Every entry in this file is a machine-learned estimate of what the listed functional would return, not a calculated or measured result. Some random noise has been added.

Property: work of separation (relaxed, with the impurity staying on whichever surface gives the lower energy); system: the Al (111)/MoSi<sub>2</sub> (001) boundary decorated with sulfur impurities at 1.3e15 cm⁻² (remark: not checked against measurements); ML-predicted DFT-r2SCAN value: 1.12 J m⁻².
For a system consisting of LaScO<sub>3</sub> (100) covered first with nitrogen at a coverage of 3/4 ML and then with W (110) (remark: not checked against measurements), the ML-predicted DFT-r2SCAN relaxed film-substrate work of separation is about 1.5 J m⁻².
The impurity-modified work of separation obtained with ML-predicted DFT-r2SCAN for a layer of TiN (001) on a substrate of C49-type TiSi<sub>2</sub> (001) with oxygen impurities at 1.1e15 cm⁻² sandwiched between them (remark: not checked against measurements) is 1.0 J m⁻².
The work of separation (relaxed separated slabs minus the joined interface, per unit area, with the impurity on its preferred side) obtained with ML-predicted r2SCAN+rVV10 for Pd (111) in contact with S-terminated Ti<sub>2</sub>SC (0001) across an interface containing 2/3 ML of boron (remark: this method has passed no lab check, and failed one on pairs that react) is 1.7 J m⁻².
The short answer is that the ML-predicted r2SCAN+rVV10 relaxed separation work for the Ni (111)/N-terminated Ta<sub>2</sub>N (-12-11) boundary decorated with carbon at 0.21 monolayer coverage (remark: this method has passed no lab check, and failed one on pairs that react) is 3.4 J m⁻².
Note on a layer of TiN (001) on a substrate of PtSi (011) with 6.0 atoms of hydrogen per square nanometre sandwiched between them (remark: this method has passed no lab check, and failed one on pairs that react): relaxed separation work with ML-predicted r2SCAN+rVV10 is about 0.30 J m⁻².
The ML-predicted DFT-r2SCAN work of adhesion (energy per area to part the interface into relaxed surfaces, leaving the impurity where the energy is lower) for the Sn (100)/ZnO (10-10) interface with hydrogen at a dose of 2.6e14 cm^-2 (remark: not checked against measurements) is 0.44 J m⁻².
For an overlayer of Pd (111) on MoC (10-10) with 7.3e14 atoms/cm² of carbon at the buried interface (remark: this method has passed no lab check, and failed one on pairs that react), ML-predicted r2SCAN+rVV10 gives the work of separation as 3.6 J m⁻².
The ML-predicted DFT-r2SCAN number for the relaxed separation work of Al<sub>3</sub>Sc (111) on AlF<sub>3</sub> (01-12) with 6.2 atoms of sulfur per square nanometre trapped beneath the film (remark: not checked against measurements) is about 0.11 J m⁻².
Going by ML-predicted r2SCAN+rVV10, the work of separation after relaxation for the interface between Co (0001) and MgGa<sub>2</sub>O<sub>4</sub> (001) containing manganese at a dose of 7.9e14 cm^-2 (remark: this method failed a lab check: a work of adhesion's change between two substrates) should be about 1.49 J m⁻².
Turning to the interface between Sn (100) and MoN (0001) containing a sheet density of 7.9e14 chlorine atoms per cm² (remark: not checked against measurements), the ML-predicted DFT-r2SCAN relaxed work of adhesion amounts to 0.77 J m⁻².
The relaxed work of separation (impurity left on the energetically preferred surface) that ML-predicted DFT-r2SCAN assigns to the interface between Co (0001) and ScPO<sub>4</sub> (100) containing an amount of carbon equivalent to 2/3 ML (remark: not checked against measurements) is 0.3 J m⁻².
Note on the CuZn (110)/Zr-terminated Zr<sub>2</sub>SnC (0001) stack with fluorine at a coverage of 0.81 ML between the layers (remark: this method has passed no lab check, and failed one on pairs that react): relaxed separation work with ML-predicted r2SCAN+rVV10 is 0.5 J m⁻².
Note on the Li (110)/Mo<sub>2</sub>C (111) stack with carbon at 7.1 atoms per nm² between the layers (remark: not checked against measurements): interfacial work of separation (both surfaces relaxed, impurity retained by the one that binds it more strongly) with ML-predicted DFT-r2SCAN is about 2.42 J m⁻².
For the work of separation (relaxed, with the impurity staying on whichever surface gives the lower energy) for Nb (110) on YB-terminated YB<sub>2</sub> (11-21) with an amount of fluorine equivalent to 0.83 ML where the two meet (remark: not checked against measurements), the ML-predicted DFT-r2SCAN value is 1.2 J m⁻².
ML-predicted r2SCAN+rVV10 separation energy per unit area (after relaxation, impurity kept on the side that minimizes the energy) for the Au (001)/Ru-terminated RuSi (111) interface after the addition of 4.3e14 sulfur atoms per square centimetre (remark: this method has passed no lab check, and failed one on pairs that react): about 1.2 J m⁻².
Property: work of adhesion (energy per area to part the interface into relaxed surfaces, leaving the impurity where the energy is lower); system: Cr (110) bonded to Ta<sub>2</sub>C (0001) with oxygen impurities at 1.1e15 cm⁻² in between (remark: this method has passed no lab check, and failed one on pairs that react); ML-predicted r2SCAN+rVV10 value: 2.0 J m⁻².
